Y3Mg2Ag3 in Immm, (015) slab by ML-r²SCAN → work function Φ 3.34 eV
β-Al1.5In0.25Ga0.25O3/β-Sc2O3 heterojunction, coherently strained to (−201)-oriented β-Al0.5In0.5GaO3 by an ML model of a dielectric-dependent hybrid + spin-orbit coupling (remark: this method failed a lab check) → valence-band edge of the first layer above that of the second layer -0.24 eV